| compound | space group | method | unscreened plasma frequency [eV] |
|---|---|---|---|
| SrAu$_{3}$ | Pnma, #62 | ML-r2SCAN meta-GGA | 3.9 |
| Zr$_{8}$Pa$_{3}$Sb | I4/mcm, #140 | ML-r2SCAN meta-GGA | 2.5 |
| Ba$_{10}$Zr$_{3}$Si$_{3}$ | P$\bar{6}$2m, #189 | ML-r2SCAN meta-GGA | 1.2 |
| TiFe$_{3}$N$_{4}$ | P4/mmm, #123 | ML-r2SCAN meta-GGA | 3.2 |
| LaNiCoGa | F$\bar{4}$3m, #216 | ML-r2SCAN meta-GGA | 3.5 |
| Ca$_{2}$Co$_{2}$PdP$_{4}$ | P$\bar{4}$m2, #115 | ML-r2SCAN meta-GGA | 3.4 |
| Y$_{5}$MgFe$_{10}$Si$_{2}$Ge$_{6}$ | Amm2, #38 | ML-r2SCAN meta-GGA | 1.6 |
| Y$_{3}$O | Pnma, #62 | ML-r2SCAN meta-GGA | 1.4 |
| Sc$_{8}$Ti$_{2}$Co$_{4}$Au | Cmme, #67 | ML-r2SCAN meta-GGA | 1.9 |
| Nb$_{2}$V$_{4}$Co$_{2}$IrRh$_{3}$ | P$\bar{1}$, #2 | ML-r2SCAN meta-GGA | 2.6 |
| CoCu$_{2}$GeAs$_{3}$ | P4/nmm, #129 | ML-r2SCAN+rVV10 | 4.6 |
| TiV$_{8}$Mo$_{3}$ | P3m1, #156 | ML-r2SCAN meta-GGA | 3.1 |